Estimated by a model fitted to DFT

diamond-cubic carbon (Fd-3m), interstitial Bi diffusion, q=+1
functional: ML-estimated HSE06
migration barrier: 5.5 eV

rutile germanium dioxide (P42/mnm), diffusion of Ge-site W via Ge vacancies, q=-2
functional: ML-estimated r2SCAN
migration barrier: 3.38 eV

4H-silicon carbide (P63mc), diffusion of C-site As via C vacancies, q=+1
functional: surrogate HSE06
migration barrier: 5.18 eV

zinc blende ZnTe (F-43m), interstitial Ge diffusion, q=0
functional: surrogate r2SCAN
migration barrier: 0.59 eV

diamond-cubic germanium (Fd-3m), interstitial Sb diffusion, q=+3
functional: ML-predicted r2SCAN
migration barrier: 1.44 eV

ZnSe (F-43m), Br migration by the interstitial mechanism, zinc-blende, charge +1
functional: ML-estimated r2SCAN
migration barrier: 0.65 eV

tetragonal zirconia (P42/nmc), interstitial N diffusion, q=+1
functional: ML-predicted r2SCAN
migration barrier: 1.27 eV

zircon-type ZrSiO4 (I41/amd), interstitial Lu diffusion, q=+3
functional: ML-estimated r2SCAN
migration barrier: 1.27 eV